Machine-learning estimates, not calculations

formula	symmetry	system	method	result
bixbyite In2O3	-	nearest-neighbour pair of Li at a site normally held by In and the Sr-on-In substitution	ML-predicted HSE06	binding energy of the complex formed via Li_In(-2) + Sr_In(-1) → Li_In–Sr_In(-3) -0.59 eV
2H-MoS2	P63/mmc	Ag on the Mo sublattice as a nearest neighbour of interstitial Co	ML-HSE06	neutral complex dissociation energy 1.6 eV
zinc-blende GaAs	-	Ta at a site normally held by Ga directly beside substitutional Ca on the Ga site	ML-HSE06	binding energy in the neutral charge state 1.32 eV
hexagonal GaN	-	K substituting for Ga next to Sn on the Ga site	estimated HSE06	binding energy (positive if they attract) (Fermi level at the valence band's top) -0.18 eV
monoclinic Ga2O3	-	C_O substitutional defect directly beside one P atom in place of a host Ga atom	ML-predicted HSE06	pair binding energy at total charge +1 1.8 eV
zinc-blende GaP	-	K_Ga-H_i complex	ML-predicted HSE06	energy released by the reaction K_Ga(-2) + H_i(+1) → K_Ga–H_i(-1) 1.65 eV
rutile GeO2	-	nearest-neighbor pair of potassium replacing a germanium atom and an aluminum atom occupying a germanium site	estimated HSE06	binding energy (positive if they attract) (Fermi level at the valence band's top) 1.17 eV
B1 MgO	-	nearest-neighbor pair of an O atom at an interstitial site and Fe substituting for Mg	ML-predicted HSE06	binding energy (Fermi level at mid-gap) 0.39 eV
α-quartz SiO2	-	nearest-neighbour configuration of the Se-on-O substitution and Sn occupying one Si site	ML-HSE06	binding energy (positive if they attract) (Fermi level at the valence band's top) 2.22 eV
θ-Al2O3	-	Na on the Al site beside a F_O substitution	ML-HSE06	complex binding energy with E_F at the valence band's top 0.51 eV
sphalerite ZnSe	-	nearest-neighbor pair of a H_i interstitial and carbon at a zinc site	ML-HSE06	fixed-charge binding energy (q = +3) 0.19 eV
diamond cubic Si	Fd-3m	extra Mn atom between lattice sites as a nearest neighbour of the F interstitial	ML-HSE06	binding energy (positive if they attract) (Fermi level at the valence band's top) -0.02 eV